Estimates for ideal, clean interfaces

According to estimated r2SCAN+rVV10, the monoclinic TiO(001)/tetragonal TiAl(001) interface has a work of separation of 2.97 J/m².